Machine-learning estimates, not calculations

ML-estimated HSE06 predicts that the W_Hf–Liᵢ pair in o-hafnium(IV) oxide [Pca2₁, orthorhombic] has a binding energy (energy cost of separating the pair) for (W_Hf-Liᵢ)••• from W_Hf•• + Liᵢ• of 0.04 eV.

ML-estimated HSE06 gives Te migration by the vacancy mechanism in Al2O3 [R-3c] (corundum, on O's site, paired with a vacancy of O, charge +2) a migration barrier of 3.1 eV.